Estimates from a network trained on simulations for materials that may not exist (not simulated directly).

| formula | space group | method | index of refraction at 589 nm |
|---|---|---|---|
| Rb6GaSb3 | P21/m | ML-r²SCAN+rVV10 shifted to the HSE06 gap | 3.34 |
| V9Ta4Er2BaO26 | I4, no. 79 | ML-r²SCAN shifted to the HSE06 gap | 2.36 |
| Bi4V5Mn5Ti6O40 | Cmmm, no. 65 | ML-r²SCAN+U shifted to the HSE06 gap | 2.73 |
| Cr4Sr3Na2F20 | P2_1/c, no. 14 | ML-r²SCAN+U shifted to the HSE06 gap | 1.50 |
| C7H15As3O5 | P2_1, no. 4 | ML-r²SCAN+rVV10 shifted to the HSE06 gap | 1.72 |
| Ca2BaAs2 | P-3m1, no. 164 | ML-r²SCAN+rVV10 shifted to the HSE06 gap | 3.04 |
| C14H8CuN8 | Cc | ML-r²SCAN+rVV10 shifted to the HSE06 gap | 1.79 |
| K6Rb3Na6Al2CuBr18 | P-1 | ML-r²SCAN+rVV10 shifted to the HSE06 gap | 1.70 |
| C12H7RbN2O7 | Cc | ML-r²SCAN+rVV10 shifted to the HSE06 gap | 1.89 |
| Ba2As2O5 | Pnma | ML-r²SCAN shifted to the HSE06 gap | 1.93 |
| Cs2Gd2Si2As4Se17 | P-6 | ML-r²SCAN+rVV10 shifted to the HSE06 gap | 2.86 |
| Pb7IrB6O18 | R-3, no. 148 | ML-r²SCAN shifted to the HSE06 gap | 2.15 |